{"compound": "tetragonal CuBaSnTe4", "space_group": "No. 82", "system": "(100) face", "method": "ML-r2SCAN+rVV10", "ionisation energy [eV]": 4.9}